# Surrogate-model predictions for real and hypothetical materials (not simulated directly)

ML-r2SCAN run on face-centered cubic Pt, Ga at infinite dilution finished: enthalpy of solution from the pure element = -1.84 eV
ML-r2SCAN run on face-centered cubic Au, Co at infinite dilution finished: enthalpy of solution from the pure element = 0.64 eV